Learned estimates of DFT results for possibly hypothetical materials.

When tetragonal Sc2TiSi2 (space group P4/mbm, no. 127) is calculated with ML-r2SCAN, the volumetric mass density is 3.60 g/cc.
When Sc3Pd2Rh7 (space group R-3m) is calculated with ML-r2SCAN, the density of states at the Fermi energy is 0.78 per eV per atom.
We ran ML-r2SCAN on orthorhombic Ba2IrRh2 (space group Immm, no. 71) and found that its elastic constant C12 is 72 GPa.
We ran ML-HSE06 on monoclinic Na5UO6 (space group C2/m, no. 12) and found that its optical polarizability is 14.9 Å³ per formula unit.
We ran ML-r2SCAN with HSE06 band edges on dizirconium silicide in contact with gallium antimonide (110) (remark: this method failed a lab check) and found that its barrier height Φ_Bp is 0.24 eV.
We ran ML-r2SCAN on monoclinic Sr4IrGe (space group C2/c, no. 15) and found that its smallest principal plasma frequency is 1.42 eV.
When orthorhombic Sc3Pt4Ge4 (space group Immm, no. 71) is calculated with ML-r2SCAN, the imaginary part of the interband dielectric function at 2 eV is 20.9.
When monoclinic Np2Tc3Si4 (space group P21/c, no. 14) is calculated with ML-r2SCAN, the imaginary part of the interband dielectric function at 1 eV is 32.6.
When monoclinic GeTa2O6 (space group C2/c, no. 15) is calculated with ML-r2SCAN, the estimated volume deformation potential of the band gap a_V is 0.49 eV.
We ran ML-r2SCAN on Sr5ZnCu2 (space group Immm) and found that its imaginary part of the interband dielectric function at 2 eV is 7.6.
When monoclinic PtBrF3 (space group Cc, no. 9) is calculated with ML-r2SCAN+rVV10 shifted to the HSE06 gap, the estimated absorption threshold measured from the band-gap energy is 0.130 eV.
We ran ML-r2SCAN+rVV10 on cubic Ba2YHfS6 (space group Fm-3m, no. 225) and found that its ρ_0 × λ is 36.2 ×10⁻¹⁶ Ω m².
When monoclinic Sr2MnAl2Si3O13 (space group P21/m, no. 11) is calculated with ML-r2SCAN+U, the energy separation to the next conduction band of the same spin is 0.00 eV.
When CsYCrCl6 (space group C2) is calculated with ML-r2SCAN+U+rVV10 shifted to the HSE06 gap, the estimated absorption threshold measured from the band-gap energy is 0.081 eV.
We ran ML-r2SCAN on cubic Sr2YHfO6 (space group Fm-3m, no. 225) and found that its visible transmittance T_vis at a film thickness of 10 nm is 95 %.
We ran ML-r2SCAN with HSE06 band edges on a Zn-on-C substitution (Zn_C) in monoclinic La2C2(C2) (space group C2/m, no. 12) (remark: further charges may be stable) and found that its acceptor level (0/1−) below E_c is 0.49 eV.